Estimated by a model fitted to DFT

When a nearest-neighbor pair of an extra, interstitial Be atom and I replacing a N atom in wurtzite GaN is calculated with ML-HSE06, the binding energy with pair and constituents neutral is 0.59 eV.
When a complex of Si at a C site and a Ni interstitial in diamond is calculated with surrogate HSE06, the binding energy for Si_C(0) + Ni_i(-1) → Si_C–Ni_i(-1) is 0.53 eV.
When the first-neighbour pair formed by the Cd_C substitutional defect and La at a site normally held by Si in 4H-SiC is calculated with ML-HSE06, the binding energy with the Fermi level at the conduction band's bottom is -0.57 eV.
When substitutional Zn on the Y sublattice paired with a H atom at an interstitial site in bixbyite Y2O3 is calculated with ML-estimated HSE06, the binding energy (positive if they attract) (between neutral defects) is 5.02 eV.
When a single S atom replacing F directly beside interstitial Cl in CaF2 [Fm-3m] is calculated with ML-predicted HSE06, the binding energy for all-neutral constituents is 1.85 eV.
We ran ML-HSE06 on a complex of Cl substituting for O and a Cu atom at an interstitial site in alpha-Al2O3 [R-3c] and found that its binding energy (positive if they attract) (Cl_O(+1) + Cu_i(+1) → Cl_O–Cu_i(+2)) is -0.01 eV.
When Ca on Si's site next to interstitial H in orthorhombic Si2N2O is calculated with surrogate HSE06, the neutral-state association energy is 5.07 eV.
When F on O's site next to K on Ga's site in β-Ga2O3 is calculated with ML-predicted HSE06, the Fermi-level-dependent binding energy at the host's own trapped hole's level is 0.45 eV.
We ran estimated HSE06 on one P atom in place of a host O atom immediately neighbouring a single C interstitial in α-quartz SiO2 and found that its association energy for P_O(+1) + C_i(+2) → P_O–C_i(+3) is 0.86 eV.
We ran surrogate HSE06 on C on As's site next to N on As's site in zinc-blende AlAs and found that its pair binding energy (C_As(-1) + N_As(0) → C_As–N_As(-1)) is -0.18 eV.
We ran surrogate HSE06 on one Co atom in an interstitial position and the Sc_Ti substitutional defect on neighbouring sites in tetragonal SrTiO3 [I4/mcm] and found that its binding energy (positive if they attract) (between neutral defects) is 3.14 eV.
We ran ML-predicted HSE06 on substitutional Lu on the Hf site paired with a single Hf vacancy at nearest-neighbour distance in HfO2 [Pca21] and found that its binding energy (positive if they attract) (Fermi level at the conduction band's bottom) is -0.48 eV.
We ran estimated HSE06 on B at a site normally held by Hf next to substitutional Al on the Zr site in HfZrO4 [Pc] (an ordered alloy) and found that its binding energy (positive if they attract) (Al_Zr(-1) + B_Hf(-1) → Al_Zr–B_Hf(-2)) is 0.31 eV.
When an Al atom occupying a Zr site paired with Fe at a Zr site in monoclinic ZrO2 is calculated with ML-HSE06, the binding energy (positive if they attract) (Fermi level at the conduction band's bottom) is -0.13 eV.
When a fluorine interstitial paired with interstitial lithium in diamond-cubic Ge [Fd-3m] is calculated with ML-HSE06, the binding energy (positive if they attract) (Fermi level at the valence band's top) is 0.31 eV.
We ran ML-HSE06 on Al on Mg's site next to Zr on Mg's site in MgO [Fm-3m] and found that its binding energy (positive if they attract) (Fermi level at mid-gap) is -0.69 eV.